Surrogate-model predictions

* Fm-3m LuS(100)/I4/m Ti5Se4(110): ML-predicted r2SCAN+rVV10 separation work 1 J/m2
* Pm-3m NdHg(100)/P6_3/mmc Ru(0001): ML-predicted r2SCAN+rVV10 separation work 3.5 J/m2
* Fm-3m Pd(110)/I-42d CuPN2(100): ML-predicted r2SCAN+rVV10 (remark: this method failed a lab check: work of separation) separation work 3.2 J/m2
* P-3m1 Ta2C(0001)/R32 Ni3S2(10-11): ML-predicted r2SCAN+rVV10 separation work 3.6 J/m2